Quick answer: RuPd0.11Sc0.89Sb has a room-temperature ML-estimated polycrystalline Young's modulus of 162 GPa. Quick answer: Dy3 La1 Pt1 S6 Se2 has a room-temperature ML-estimated enthalpy of formation of -2.04 eV/atom. Quick answer: La0.46Sb1.54Se2.8S0.2 has a room-temperature ML-estimated band gap energy of 0.81 electron-volts. Quick answer: TmFeSb has a room-temperature ML-estimated thermal conductivity κ of 1.23 W/(m K). Quick answer: Al0.95B0.05N has a room-temperature ML-estimated dielectric constant of 9. Quick answer: Cd4SnSe6 has a room-temperature ML-estimated volume per atom of 28 Å^3. Quick answer: Sc2Ag3H3O2F8 has a room-temperature ML-estimated enthalpy of formation of -2.42 eV/atom. Quick answer: Ge3 H3 In1 O6 [R-3c, no. 167] has a room-temperature ML-estimated lattice constant a of 10.9 angstroms. Quick answer: MnH4SO6 has a room-temperature ML-estimated thermal conductivity κ of 2.06 W/(m K). Quick answer: Fe0.8Ni0.2Al2O4 has a room-temperature ML-estimated refractive index of 1.83. Quick answer: CoN0.99O0.01 has a room-temperature ML-estimated elastic constant C33 of 346 GPa. Quick answer: Dy1 Er1 O14 Si4 Y1 Yb1 has a room-temperature ML-estimated thermal conductivity κ of 2.12 W/(m K). Quick answer: Cs0.01K0.99I (Fm-3m) has a room-temperature ML-estimated band gap energy of 6.47 electron-volts. Quick answer: Cu1 Pr1 Si2 (P4/nmm, no. 129) has a room-temperature ML-estimated highest zone-center phonon frequency of 389 cm⁻¹. Quick answer: As4 Na8 Te1 has a room-temperature ML-estimated E_g^dir of 1.09 electron-volts. Quick answer: Ga2Se0.48Te2.52 has a room-temperature ML-estimated band gap energy of 1.06 electron-volts.